A fitted model's guesses for known or invented materials:

formula  symmetry  case  functional  remark  result
Ba₂MgP₂  Ibam  magnesium diffusing interstitially, ion charge: 2, path: the easiest  ML-HSE06 on a learned potential's paths  -  diffusion energy barrier 0.69 eV
amorphous Ag₆Te₁₂S₈₂  -  -  ML-r2SCAN+rVV10  a learned potential made the glass  elastic modulus (E) 14.7 GPa
Ca₈Co₃Pt  P2₁2₁2₁  -  ML-r²SCAN  -  formation energy from the elements -0.09 eV per atom
Cu  Fm-3m  dilute-limit Al incorporation  ML-r²SCAN  -  solution enthalpy referenced to the pure solute element -0.76 eV
amorphous N50Si40C10 at 3.182 g/cm³  -  -  ML-r2SCAN+rVV10  a learned potential made the glass  formation energy per atom (E_form) -0.85 eV per atom
La₃Mg₅Si  R3m  -  ML-r²SCAN  -  intraband plasma frequency 2.01 eV
amorphous (SiO₂)₀.₆₉₃(K₂O)₀.₂₄₂(B₂O₃)₀.₀₆₅  -  -  ML-r2SCAN+rVV10  a learned potential made the glass  dens. 2.24 g/cm^3
Cmcm CrB(021) on Fm-3m HfO2(111)  -  -  ML-r2SCAN+rVV10 with HSE06 band edges  this method failed a lab check  electron barrier height 1.83 eV